Learned estimates of DFT results for real and hypothetical materials (not first-principles results).

Zn0.5625Mg0.4375Se0.9375Te0.0625–In0.0625Al0.5625Ga0.375As0.4375Sb0.5625 heterointerface (substrate: InP(001))
functional: ML-HSE06 with spin–orbit coupling
remark: this method failed a lab check
ΔE_v (Zn0.5625Mg0.4375Se0.9375Te0.0625 relative to In0.0625Al0.5625Ga0.375As0.4375Sb0.5625): -1.4 eV

InP/GaAs0.375Sb0.625 on In0.625Al0.375As(110)
functional: ML-HSE06 with spin–orbit coupling
remark: this method failed a lab check
ΔE_v (InP relative to GaAs0.375Sb0.625): -0.9 eV